Compound & Space group & Method & Remark & Highest zone-center phonon frequency [cm⁻¹] \\
\hline
La$_3$CsGeTe$_7$ & P6$_3$ & ML-r2SCAN+rVV10 & without LO-TO splitting & 229 \\
Ta$_2$NiSe$_4$ & C2/m & ML-r2SCAN+rVV10 & without LO-TO splitting & 269 \\
C30H28N2S16 & P-1 & ML-r²SCAN & without LO-TO splitting & 3087 \\
Cs2NpPu2Se6 & C2/m & ML-r2SCAN+rVV10 & without LO-TO splitting & 188 \\